To the reader: each result here is what a machine-learned model estimates the named functional would give, not a calculation or measurement. Some random noise has been added.

The work of separation for the NiAl(110)/olivine-structured BeAl2O4(100) junction incorporating F impurities at 3.1e14 cm⁻² (remark: this method failed a lab check: a work of adhesion's change between two substrates), according to surrogate r2SCAN+rVV10, is 1.8 J m-2.
Evaluating the binding energy of the complex (positive if bound) for neutral pair from neutral constituents for an Al–Sc defect pair (Al_Ga–Sc_i) in InGaZnO4 (P2/m, #10, alloy in an ordered configuration) with surrogate HSE06 hybrid DFT gives about 1.31 eV.
Next is a film of Sr(111) on W-terminated tungsten carbide-structured WC(0001) with Cl at 4.3 atoms per nm² at the interface (remark: this method has passed no lab check, and failed one on pairs that react), where surrogate r2SCAN+rVV10 puts the work of separation at 1.8 J m-2.
With surrogate HSE06 hybrid DFT, the binding energy (positive if they attract) (between neutral defects) for Br on Ge's site next to Ga on Si's site in zinc-blende SiGe (F-43m, an ordered alloy) is 1.8 eV.
Property: interfacial work of separation (both surfaces relaxed, impurity retained by the one that binds it more strongly); system: orthorhombic perovskite-structured YAlO3(100) coated with Ta(110), with B at a dose of 1.4e15 cm^-2 at the boundary (remark: not checked against measurements); surrogate r2SCAN meta-GGA value: 1.4 J m-2.
When the K(110)/B-terminated CuAl2-structured Ta2B(001) junction incorporating 1.29 ML of F (remark: this method has passed no lab check, and failed one on pairs that react) is treated with surrogate r2SCAN+rVV10, the impurity-modified work of separation is 0.2 J m-2.
System: Sn(100) on lithium niobate-structured LiNbO3(11-20) with 4.1 atoms/nm² of S where the two meet (remark: this method failed a lab check: a work of adhesion's change between two substrates); functional: surrogate r2SCAN+rVV10; relaxed adhesion energy (work per area to split the interface, minimized over which surface keeps the impurity): 0.4 J m-2.
For Ga at a site normally held by Si placed at the GdSi2 (ThSi2 type)-on-Si(100) interface (remark: an idealized interface), we find the surrogate r2SCAN meta-GGA energy of segregation (dopant at the optimal interface site minus dopant in the semiconductor) to be -0.6 eV.
